Surrogate-model predictions

Q: What does ML-predicted r2SCAN+rVV10 give for Ti₃O(101̄0) [P3̄1c]/FeB(001) [Pnma]?
A: The separation work is 3.47 J/m².

Q: What does ML-predicted r2SCAN+rVV10 give for I4/mcm Ta2B(001) on P63/mcm Sc5Si3(0001)?
A: The separation work is 3.42 J/m².

Task: estimate the ML-predicted r2SCAN+rVV10 result for a film of Sc(0001) on NbB(010) (remark: this method has passed no lab check, and failed one on pairs that react).
Answer: ideal work of separation (W_sep) 3.85 J/m²

Task: estimate the ML-predicted r2SCAN+rVV10 result for ThP(100) [Fm3̄m]/Mo₂N(100) [I4₁/amd].
Answer: separation work 2.39 J/m²

Task: estimate the ML-predicted r2SCAN+rVV10 result for YH₂(110) [Fm3̄m]/Cu(100) [Fm3̄m].
Answer: separation work 1.95 J/m²

Q: What does ML-predicted r2SCAN+rVV10 give for TaMoN(001) [P4/nmm]/Rb₂TeCl₆(100) [Fm3̄m] (remark: this method failed a lab check: work of separation)?
A: The separation work is 0.48 J/m².

Task: estimate the ML-predicted r2SCAN+rVV10 result for Cr₅B₃(112) [I4/mcm]/Sr(101̄1) [P6₃/mmc].
Answer: separation work 2.48 J/m²

Q: What does ML-predicted r2SCAN+rVV10 give for MoO₂(101) [P4₂/mnm]/LaCrO₃(110) [Pnma] (remark: this method failed a lab check: work of separation)?
A: The separation work is 2.17 J/m².

Task: estimate the ML-predicted r2SCAN+rVV10 result for NbSi₂(0001) [P6₂22]/Pb(111) [Fm3̄m].
Answer: separation work 1.68 J/m²

Task: estimate the ML-predicted r2SCAN+rVV10 result for Ta₂AlC(0001) [P6₃/mmc]/CaUO₄(011̄2) [R3̄m] (remark: this method failed a lab check: work of separation).
Answer: separation work 3.2 J/m²

Task: estimate the ML-predicted r2SCAN+rVV10 result for Bi₂O₂Te(101) [I4/mmm]/RbDyO₂(0001) [R3̄m].
Answer: separation work 0.31 J/m²

Q: What does ML-predicted r2SCAN+rVV10 give for PtTe(0001) [R3̄m]/Li₂S(110) [Fm3̄m] (remark: this method failed a lab check: work of separation)?
A: The separation work is 0.35 J/m².

Q: What does ML-predicted r2SCAN+rVV10 give for K₂Se(111) [Fm3̄m]/ThOS(001) [P4/nmm]?
A: The separation work is 0.23 J/m².

Q: What does ML-predicted r2SCAN+rVV10 give for NbTe₄(111) [P4/mcc]/Al₂O₃(0001) [R3̄c] (remark: this method failed a lab check: work of separation)?
A: The separation work is 0.45 J/m².

Q: What does ML-predicted r2SCAN+rVV10 give for Pm-3m PbTiO3(110) on F-43m GaSb(110)?
A: The separation work is 0.54 J/m².

Q: What does ML-predicted r2SCAN+rVV10 give for BaCu₂O₂(001) [I4₁/amd]/K₂MgH₄(001) [I4/mmm]?
A: The separation work is 1.18 J/m².

Task: estimate the ML-predicted r2SCAN+rVV10 result for Co₂Si(101) [Pnma]/Li₃P(0001) [P6₃/mmc] (remark: this method failed a lab check: work of separation).
Answer: separation work 1.9 J/m²

Q: What does ML-predicted r2SCAN+rVV10 give for HfGe₂(001) [Cmcm]/ScSe(100) [Fm3̄m]?
A: The separation work is 1.76 J/m².

Q: What does ML-predicted r2SCAN+rVV10 give for Hf₃Si₂(111) [P4/mbm]/SrZn₂P₂(101̄1) [P3̄m1] (remark: this method failed a lab check: work of separation)?
A: The separation work is 1.72 J/m².

Task: estimate the ML-predicted r2SCAN+rVV10 result for Os(0001) on TiO2(101) (rutile structure) (remark: this method failed a lab check: a work of adhesion's change between two substrates).
Answer: ideal work of separation (W_sep) 1.63 J/m²

Q: What does ML-predicted r2SCAN+rVV10 give for Fm-3m Cu(100) on I4/mcm Ta2Ni(101)?
A: The separation work is 4.3 J/m².

Q: What does ML-predicted r2SCAN+rVV10 give for Fm-3m Co2FeAl(100) on Pnma ZrPtGe(100)?
A: The separation work is 4.41 J/m².

Q: What does ML-predicted r2SCAN+rVV10 give for V₃Sb(100) [Pm3̄n]/GaP(100) [F4̄3m] (remark: this method failed a lab check: work of separation)?
A: The separation work is 3.22 J/m².

Task: estimate the ML-predicted r2SCAN+rVV10 result for ScNi₂(100) [Fd3̄m]/Mo(110) [Im3̄m].
Answer: separation work 4.08 J/m²